Estimates, from a fitted model

Each compound, then its ML-estimated thermal conductivity [W/mK]
F₃KSr is 3.2
BeAl1.9Cr0.1O4 is 19
CCs₂Cu₂O₁₆Si₄Y₂ is 2.6
CrCsS₂ is 1.6
FeHO₆V₂ is 3.4
ErNaO₆Ti₂ (#167) is 2.2
Ba₀.₆₅La₀.₀₀₁F₂.₃₅ (#225) is 1.2
Nb4Te4Sn is 1.3